P-3m1 Ti2O(10-10) on Pnma LaLuO3(001)
functional: ML-r2SCAN+rVV10
minimum distance across the interface d_min: 1.91 Å

Ge3 Pt7 Si2 Zr5 (Cmcm)
functional: ML-r2SCAN
D(EF): 0.358 per eV per atom

B6 Co3 Mn5 Ta1 Y2 (Cm)
functional: ML-r2SCAN
maximum Drude plasma frequency: 2.18 eV

Mn6 Si6 Y1 (P6/mmm)
functional: ML-r2SCAN
C_abs/V of a small sphere in water (400–700 nm): 12.3 μm²/μm³